Estimates, from a fitted model

# ML-estimated atomic volume [Å³]; ML-estimated characteristic Debye temperature [K]; ML-estimated formation enthalpy [eV/atom]; ML-estimated thermal conductivity [W/mK]; ML-estimated volume modulus [GPa]
CsSr$_3$Be$_3$B$_3$O$_9$F$_4$: 12.73 427 -3.25 1.96 69
BaNaH$_3$: 16.19 328 -0.51 2.91 27
Ni2Os5 (P4/mbm): 13.20 431 0.07 45.4 340
Ni3Te4: 20.5 236 -0.25 18.6 67
TaB2C2: 8.40 689 -0.33 51 290
CrSO$_3$F: 13.08 376 -1.87 3.58 37
SrGeS$_2$: 24.9 265 -1.35 1.62 42
Bi$_2$TeI$_2$: 38.6 118 -0.32 0.67 21
K3TmSi6O15: 14.48 480 -3.12 1.89 59
ClSTi: 20.8 263 -1.75 3.43 25
CuK$_{12}$Br$_2$O$_{12}$: 19.82 261 -1.29 1.19 29
BaNaAsSe3: 29.2 181 -1.18 0.69 24
NdCu2Pb: 20.0 215 -0.38 20.0 77
KPr$_2$AgSe$_4$: 28.0 205 -1.68 1.14 44
Sm$_7$Sn$_6$ClO$_{22}$: 13.45 461 -2.91 2.69 180
TiCo$_{0.68}$Ni$_{0.32}$O$_3$: 10.33 571 -2.49 3.16 180